In<sub>2</sub>AgLa<sub>3</sub>Se<sub>8</sub>(101) surface (space group I-42d, #122) | ML-r2SCAN meta-GGA | surface formation energy 0.51 J/m^2
Mn<sub>2</sub>WNb(110) surface (space group Fm-3m, #225) | ML-r2SCAN meta-GGA | surface formation energy 2.63 J/m^2